A fitted model's guesses (not simulated directly).

1. cobalt in titanium at 600 K: ML-DFT-r2SCAN grain boundary segregation free energy -0.66 eV
2. phosphorus in copper at 900 K: ML-DFT-r2SCAN grain boundary segregation free energy -0.83 eV
3. As in Pd at 400 K: ML-DFT-r2SCAN grain boundary segregation free energy -0.71 eV
4. indium in gold at 450 K: ML-DFT-r2SCAN grain boundary segregation free energy -0.27 eV
5. N in Ni at 600 K: ML-DFT-r2SCAN grain boundary segregation free energy -0.85 eV
6. hydrogen in cobalt at 900 K: ML-DFT-r2SCAN grain boundary segregation free energy -0.20 eV
7. zinc in tantalum at 450 K: ML-DFT-r2SCAN grain boundary segregation free energy -0.79 eV
8. lanthanum in nickel at 600 K: ML-DFT-r2SCAN grain boundary segregation free energy -2.20 eV
9. sodium in gold at 500 K: ML-DFT-r2SCAN grain boundary segregation free energy -0.25 eV
10. lead in iridium at 550 K: ML-DFT-r2SCAN grain boundary segregation free energy -1.32 eV
11. indium in cobalt at 600 K: ML-DFT-r2SCAN grain boundary segregation free energy -0.68 eV
12. nitrogen in titanium at 750 K: ML-DFT-r2SCAN grain boundary segregation free energy -0.05 eV
13. calcium in iridium at 900 K: ML-DFT-r2SCAN grain boundary segregation free energy -1.46 eV
14. bismuth in palladium at 850 K: ML-DFT-r2SCAN grain boundary segregation free energy -0.38 eV
15. technetium in aluminum at 850 K: ML-DFT-r2SCAN grain boundary segregation free energy -0.27 eV
16. hydrogen in aluminum at 900 K: ML-DFT-r2SCAN grain boundary segregation free energy -0.18 eV
17. manganese in iridium at 550 K: ML-DFT-r2SCAN grain boundary segregation free energy -0.16 eV
18. germanium in copper at 500 K: ML-DFT-r2SCAN grain boundary segregation free energy -0.39 eV
19. manganese in silver at 600 K: ML-DFT-r2SCAN grain boundary segregation free energy -0.01 eV
20. vanadium in hexagonal close-packed cobalt at 500 K: ML-DFT-r2SCAN grain boundary segregation free energy -0.17 eV
21. H in Rh at 900 K: ML-DFT-r2SCAN grain boundary segregation free energy -0.36 eV
22. calcium in iridium at 850 K: ML-DFT-r2SCAN grain boundary segregation free energy -1.47 eV
23. I in hcp Co at 500 K: ML-DFT-r2SCAN grain boundary segregation free energy -1.17 eV
24. iodine in tantalum at 550 K: ML-DFT-r2SCAN grain boundary segregation free energy -1.25 eV